Machine-learning estimates, not calculations

* interface between Ce(001) and ZnGa2O4(001): surrogate r2SCAN+rVV10 (remark: this method failed a lab check: a work of adhesion's change between two substrates) W_sep 2.2 J m-2
* Ti2InN(0001)/TlCl(110) interface: surrogate r2SCAN+rVV10 (remark: this method failed a lab check: work of separation) W_sep 1.7 J m-2
* RhF3(01-12)/AlN(11-20) interface: surrogate r2SCAN+rVV10 W_sep 2.6 J m-2
* Co2MnGa(110)/HfRu(110) interface: surrogate r2SCAN+rVV10 W_sep 4.4 J m-2
* Mo2GaC(10-12)/CaSO4(100) interface: surrogate r2SCAN+rVV10 (remark: this method failed a lab check: work of separation) W_sep 0.6 J m-2
* NbAs(001)/NiSb(10-10) interface: surrogate r2SCAN+rVV10 W_sep 2.7 J m-2
* Pm-3m ScAl3(111) on Fm-3m VH2(111): surrogate r2SCAN+rVV10 W_sep 2.4 J m-2
* F-43m BeS(111)A on P-3m1 CaMg2N2(0001): surrogate r2SCAN+rVV10 W_sep 2 J m-2
* Pm-3m Cu3Au(100) on P-6m2 ZrTe(10-10): surrogate r2SCAN+rVV10 W_sep 1.4 J m-2
* Nb4O5(101)/FePt(001) interface: surrogate r2SCAN+rVV10 W_sep 2.7 J m-2
* Fd-3m TiW(111) [bcc (111)] on P63/mmc MnAs(10-10): surrogate r2SCAN+rVV10 W_sep 3.2 J m-2
* Ag(111)/TiGe2(111) interface: surrogate r2SCAN+rVV10 W_sep 1.5 J m-2
* Fm-3m NdSe(100) on P63/mmc InGaO3(11-20): surrogate r2SCAN+rVV10 (remark: this method failed a lab check: work of separation) W_sep 2.3 J m-2
* Hf3AlN(021)/ZrH2(101) interface: surrogate r2SCAN+rVV10 W_sep 2.9 J m-2
* LaSn3(100)/HfN(100) interface: surrogate r2SCAN+rVV10 W_sep 1.7 J m-2
* FeNi(001)/Nb3Te4(10-10) interface: surrogate r2SCAN+rVV10 W_sep 2 J m-2
* C2/m NbAs2(10-1) on Fm-3m KCl(100): surrogate r2SCAN+rVV10 (remark: this method failed a lab check: work of separation) W_sep 0.3 J m-2
* Mo2B(101)/ScPt3(100) interface: surrogate r2SCAN+rVV10 W_sep 4.9 J m-2
* InTe(111)/Sr2Ru3O10(100) interface: surrogate r2SCAN+rVV10 W_sep 1.3 J m-2
* PaAs2(001)/Rb2O(111) interface: surrogate r2SCAN+rVV10 (remark: this method failed a lab check: work of separation) W_sep 0.4 J m-2
* Ti2GaN(0001)/Zn2V2O7(110) interface: surrogate r2SCAN+rVV10 (remark: this method failed a lab check: work of separation) W_sep 4.3 J m-2
* AlN(10-10)/Ag2SeO4(001) interface: surrogate r2SCAN+rVV10 W_sep 1.9 J m-2
* ErAs(100)/NbB2(0001) interface: surrogate r2SCAN+rVV10 W_sep 2.8 J m-2
* LaCd(111)/La10Si8O3(10-10) interface: surrogate r2SCAN+rVV10 W_sep 1.8 J m-2